Values estimated by a neural network for known or invented materials (not calculations):

Crystal  Symmetry  Method  Result
AgVMoSeO8  C2, No. 5  ML-r2SCAN  shear modulus 17 GPa
Ca2ZnHg6Te8S  I-42m  ML-r²SCAN+rVV10  hole mass 0.8 m_e